* LaAu₃O₆ (No. 12): ML-r²SCAN phonon band center 334 cm^-1